Provenance: each value below was estimated by a machine-learned model emulating the named method, and none was calculated or measured. Some random noise has been added.

Checked the surrogate HSE06 binding energy (energy released when two neutral defects form a neutral pair) for one Ga atom in place of a host Ge atom in the first coordination shell of interstitial Al in SiGe, ordered as zinc blende (the real alloy is random) and got 1.81 eV.
Question: For Mo occupying one Ge site paired with a single W interstitial at nearest-neighbour distance in germanium, what is the pair dissociation energy (energy needed to split the neutral pair into isolated neutral defects) in surrogate HSE06? Answer: 2.57 eV.
For the pair binding energy (neutral charge states, negative if unbound) of the F interstitial next to substitutional H on the P site in GaP, surrogate HSE06 yields 2.7 eV.
Within the surrogate HSE06 approximation, the binding energy for a pair of adjacent defects in zinc-blende AlAs comprising F on the As sublattice and the F interstitial (remark: all defects neutral) takes the value 3.4 eV.
The table lists the surrogate r2SCAN work of adhesion (energy per area to part the interface into relaxed surfaces, leaving the impurity where the energy is lower) for K(110) deposited over 6.9e14 N atoms per square centimetre on calcium hexaboride-type YB6(111) (remark: not checked against measurements) as 1.45 J/m2.
We consider the nearest-neighbour pair of a single Sb atom replacing O and an interstitial S atom in SnO (P4/nmm), for which the surrogate HSE06 binding energy (drop in energy from two distant neutral defects to one neutral pair) is about -0.02 eV.
If you need the neutral complex binding energy for Bi on the Ge sublattice and one S atom in place of a host Ge atom in adjacent positions in the SiGe lattice, surrogate HSE06 gives 0.1 eV.
Surrogate r2SCAN puts the segregation energy (final minus initial energy as the dopant leaves the semiconductor interior for the best interface site) for vanadium at an interstitial site at the interface that Ge(001) forms with Pt (remark: an idealized interface) at about -1.8 eV.
Note on the 1NN complex of the Pd_Si substitutional defect with substitutional Na on the Si site in Si: binding energy (separated minus paired, all defects neutral) with surrogate HSE06 is 2.03 eV.
Estimated film-substrate work of separation (including relaxation, with the impurity remaining on the surface where it is more stable) for Nb(110) deposited over 1/3 ML of F on baddeleyite-type HfO2(-111) (remark: not checked against measurements) (surrogate r2SCAN): about 0.92 J/m2.
We consider P at a site normally held by Si as a nearest neighbour of Y occupying one Si site in SiGe, ordered as zinc blende (the real alloy is random), for which the surrogate HSE06 pair binding strength (energy by which the neutral pair lies below its separate neutral constituents) is 1.4 eV.
